Approximate values from a learned model for real and hypothetical materials (not calculations):

When a (1 1 0)-oriented C6Hf5Ti surface (P4/mmm, no. 123) is calculated with ML-r2SCAN meta-GGA, the work function is 4.2 eV. We ran ML-HSE06 hybrid DFT on O vacancy in ZnHfNb2O8 (P2) (remark: further charges may be stable) and found that its transition level above valence band (+1/0) is 3.8 eV. When a (0 0 1)-oriented ordered InSb0.5P0.5 surface (I-42d, no. 122) (from the bulk band edges) is calculated with ML-r2SCAN meta-GGA, the ionization potential is 4.7 eV. When non-crystalline Ga16Ge50Se26S8 (at.%) is calculated with ML-r2SCAN meta-GGA (remark: a learned potential made the glass), the static dielectric constant is 19. When the Ga(010)/PdSe2 monolayer contact is calculated with ML-r²SCAN+rVV10, the unrelaxed work of separation is 2.4 J/m². We ran ML-r2SCAN meta-GGA on a (1 1 0)-oriented Al3Au4In8Rh surface (Fm-3m, no. 225) and found that its surface energy is 0.7 J/m². When cubic RbBr(100) on a rhombohedral Sr2NI(0001) substrate is calculated with ML-r²SCAN+rVV10 with HSE06 band edges, the valence offset (film less substrate) is -0.7 eV. When MgZnSb4 (P21/c) is calculated with ML-r²SCAN+rVV10, the hole mass is 0.4 m_e. When O7TeZr2 (P21/c, no. 14) is calculated with ML-r2SCAN meta-GGA, the predicted band gap is 3.1 eV. We ran ML-r²SCAN with HSE06's shift on non-crystalline Ge50Sb12Se38 (at.%) (remark: a learned potential made the glass; this method failed a lab check) and found that its predicted Tauc gap is 0.5 eV. We ran ML-HSE06 hybrid DFT on a (1 1 1)-oriented CuO7S2 surface (P-1, no. 2) (from the bulk band edges) and found that its ionization potential is 9.8 eV. When Li at the Zn position in tri-alpha-PbO2-type zinc tantalate is calculated with ML-DD-RSH-CAM (remark: further charges may be stable), the transition level above valence band (0/-1) is 1.6 eV.